1. a-Zn0.41Al0.24Ga0.18Ge0.17Ox: ML-r²SCAN with HSE06's shift (remark: a learned potential made the glass; this method failed a lab check) index of refraction (n) for 633 nm light 1.83
2. a-Zr0.36Hf0.31Y0.25Al0.08Ox: ML-r²SCAN with HSE06's shift (remark: a learned potential made the glass; this method failed a lab check) index of refraction (n) for 633 nm light 2.07
3. a-Sn0.43Zn0.25In0.19Ga0.13Ox: ML-r²SCAN with HSE06's shift (remark: a learned potential made the glass; this method failed a lab check) index of refraction (n) for 633 nm light 2.06
4. a-Hf-Zr-O-N (cation ratio Hf:Zr = 65:35, N/(N+O) = 0.5): ML-r²SCAN with HSE06's shift (remark: a learned potential made the glass; this method failed a lab check) index of refraction (n) for 633 nm light 2.54